Rough figures, taken from calculations and perturbed at random.

With exchange and correlation described by approximate r2SCAN+rVV10 with HSE06 band edges, the CBO (SiH relative to SnSe2) for SiH on SnSe2 (remark: unreliable, as it has next to no gap) is 2.58 eV.
Modelling Se_Ge or Se_Si at the Ge/Si0.25Ge0.75(001) heterointerface (0.79×10¹⁴ cm⁻²) (remark: the alloy is an ordered stand-in) with approximate r²SCAN, one finds that the impurity energy at the interface relative to the Ge interior is about -0.05 eV.
We report the approximate r²SCAN energy on the As site in the third GaAs atomic layer relative to the main interface site for Bi replacing As at the interface between AlAs and the GaAs(001) substrate (1.56×10¹⁴ cm⁻²) as 0.00 eV.
We consider the Be(B)–C(N) complex in hexagonal boron nitride, for which the approximate r²SCAN pair binding energy (> 0 is attractive) for Be(B)^- + C(N)^0 -> (Be(B)-C(N))^- is -0.9 eV.
Question: For Ag (001)/YTaO4 (010) (remark: this method failed a lab check: a work of adhesion's change between two substrates), what is the interfacial cleavage energy in approximate r2SCAN+rVV10? Answer: about 0.7 J/m².
Within approximate r2SCAN+rVV10 with HSE06 band edges, the electron barrier height for Sb2Te (0001) [P-3m1] on a PdP2O6 (210) [Pmna] substrate (remark: this method failed a lab check: a barrier's change between two metals on one substrate) comes to about 2.20 eV.
[approximate r2SCAN+rVV10 with HSE06 band edges] The CBO (SrMg2As2 relative to FeF2) for P-3m1 SrMg2As2(10-11) on P42/mnm FeF2(101) is about -0.95 eV.
For Ti(Zr) in monoclinic zirconium oxide, approximate r²SCAN gives the double acceptor level (-/2-) above Ev as 4.5 eV.
Here the Q (diffusion) for vacancy-mediated Si diffusion on the Rh sublattice in metallic rhodium is given by approximate r²SCAN as 2.86 eV.
Evaluating the energy barrier for three-dimensional migration for B migration by the vacancy mechanism in AlAs (F-43m, zinc-blende, on Al's site, paired with a vacancy of Al, charge -3) (remark: The lowest form's or the saddle's largest moves, in the smaller cell and then in HSE06, add up to over 0.8 Å, so HSE06's value is less sure) with approximate HSE06 gives about 2.66 eV.
The VBO (YF3 relative to Ag2BaSnSe4) obtained with approximate r2SCAN+rVV10 with HSE06 band edges for YF3 (101) [Pnma]/Ag2BaSnSe4 (001) [I222] is about -6.65 eV.
At the approximate PBE0 level, the double donor level (2+/+) above Ev for the Y(Hf)–Cu(i) complex in m-hafnium dioxide is 0.83 eV.
The approximate r²SCAN result for the energy barrier for three-dimensional migration of As hopping between interstitial positions in cuprite dicopper oxide (Pn-3m, q = -1) (remark: The lowest form's or the saddle's largest moves, in the smaller cell and then in HSE06, add up to over 0.8 Å, so HSE06's value is less sure) is about 0.46 eV.
Modelling the Hg0.1875Zn0.3125Cd0.5S/Hg0.3125Zn0.6875S0.6875Se0.3125 interface (substrate: GaAs(001)) with approximate HSE06 + SOC, one finds that the VBO (Hg0.1875Zn0.3125Cd0.5S relative to Hg0.3125Zn0.6875S0.6875Se0.3125) is -0.4 eV.
For the Al(Si)–N(O) complex in alpha-quartz silicon dioxide, we find the approximate HSE06 pair binding energy (> 0 is attractive) for neutral defects to be about 1.8 eV.
Result for Zn2SnO4 (010) [Imma] [spinel (110)] covered by InAs (110) [F-43m], approximate r2SCAN+rVV10 level, work of separation (WoS): about 1.65 J/m².
The approximate HSE06 data give the pair binding energy (> 0 is attractive) for neutral defects for the Ge(Ga)–S(O) complex in beta-gallia as about 0.17 eV.
Turning to the O(i)–O(i) complex in indium gallium zinc oxide (P2/m, ordered alloy), the approximate PBE0 transition level (0/2-) above Ev amounts to 2.95 eV.
